At the ML-HSE06 level, Ga5Y3O12 (I-43m, #217) shows a predicted band gap Eg of 5.19 eV. According to ML-HSE06, GaAg2Te3 (Cc, #9) has a predicted band gap Eg of 0.00 eV.